Surrogate-model predictions for known or invented materials:

We ran ML-r²SCAN on amorphous Hf51Al29Nb20 oxide (remark: a learned potential made the glass) and found that its DC dielectric constant is 17.1.
We ran ML-r²SCAN on the (001) face of ZrGa intermetallic [P4/nmm, #129] and found that its workfunction is 3.87 eV.
When a H interstitial defect (H_i) in BaSb2O6 (barium metaantimonate) [P-31m, #162] is calculated with an ML model of the study of a defect (r2SCAN, against HSE06's band edges, with one trapped carrier's self-interaction removed) (remark: further charges may be stable), the energy of formation of the defect with the Fermi energy at the gap centre, in the growth limit that favours it is -0.08 eV.
When the GaN/CdZnO (Cd content 6.25%) interface grown on Mg0.125Zn0.875O(10−10) is calculated with ML-HSE06 with spin–orbit coupling (remark: this method failed a lab check), the conduction band offset Ec(Cd0.0625Zn0.9375O) − Ec(GaN) is -0.44 eV.
When gadolinium lutetium aluminum oxide (GdLuAl2O6) [Pmn2_1, #31] is calculated with ML-r2SCAN, quasi-harmonic to first order, the mean linear thermal expansion coefficient at 300 K from r2SCAN is 6.9 ppm/°C.
When SrLaMgTaO6 [F-43m, #216] is calculated with ML-r2SCAN, quasi-harmonic to first order, the mean linear thermal expansion coefficient at 300 K from r2SCAN is 10.7 ppm/°C.
We ran ML-r2SCAN+rVV10 on C2H12N6O8Se2Zn [I-42d, #122] and found that its hole effective mass is 14.0 m_e.
When Y6MnIn2Co5Pd4 [P4/mmm] is calculated with ML-r²SCAN, the formation enthalpy is -0.47 eV atom⁻¹.
When a neutral Na vacancy in NaWS4 [C2/c] (Na-rich) is calculated with ML-r2SCAN+rVV10, the defect formation enthalpy ΔHf is 3.07 eV.
When a Pr dopant on a Sr site (Pr_Sr) in SrSO3 (strontium sulphite) [P2_1/m, #11] (in the growth that favours it most) is calculated with ML-r2SCAN with HSE06 band edges (remark: further charges may be stable), the midgap formation energy is 0.71 eV.
When ZnCd3Si4P8 [Cc] is calculated with ML-HSEsol, the electronic contribution to the dielectric constant is 9.1.
When the InGaP (In content 62.5%)/InP interface grown on InAs0.125P0.875(001) is calculated with ML-HSE06 with spin–orbit coupling (remark: this method failed a lab check), the conduction band offset Ec(InP) − Ec(In0.625Ga0.375P) is -0.08 eV.
We ran ML-r2SCAN+rVV10 with HSE06 band edges on monolayer ZrSe2 on Ti2CCl2 (remark: this method failed a lab check) and found that its n-type Schottky barrier height is 0.23 eV.
When Rh on Si's site in BaSr2CaSi2O8 [P-3m1] is calculated with ML-DD-RSH-CAM (remark: further charges may be stable), the E(0/−) - E_VBM is 4.28 eV.
We ran ML-r²SCAN on a neutral Pt vacancy in Pt3Sn4 [C2/m] (Pt-rich) and found that its defect formation enthalpy ΔHf is 1.42 eV.
When BiBO3 (bismuth orthoborate) [R-3c, #167] is calculated with ML-HSE, the low-frequency dielectric constant is 39.0.
We ran ML-r2SCAN, quasi-harmonic to first order on CoGa4Sc intermetallic [I4/mcm, #140] and found that its mean linear thermal expansion coefficient at 300 K from r2SCAN is 15.5 ppm/°C.
We ran ML-r²SCAN on YAl intermetallic [P4/mmm, #123] and found that its K0 is 66 GPa.
We ran ML-r²SCAN on La2CoRu3Au4 intermetallic [P-4m2, #115] and found that its K0 is 128 GPa.
When ScNi on AlGaAs2(001) is calculated with ML-r2SCAN with HSE06 band edges (remark: this method failed a lab check), the n-type Schottky barrier height is 0.58 eV.
We ran ML-r²SCAN on glassy Al43P30Pt27 (remark: a learned potential made the glass; the modulus is about 15% above a fully relaxed glass's) and found that its Young's modulus (Y) is 104 GPa.
We ran ML-r²SCAN on Y3Zn6Sn3Pt5 intermetallic [P-1, #2] and found that its room-temperature resistivity is 40.2 micro-ohm cm.
When Pd2B/α-Ga2O3(0001) is calculated with ML-r2SCAN with HSE06 band edges (remark: this method failed a lab check), the n-type Schottky barrier height is 1.06 eV.
We ran ML-r2SCAN+rVV10 with HSE06 band edges on Zn(0001) on Sb2O3(100) (valentinite structure) and found that its n-type Schottky barrier height is 1.14 eV.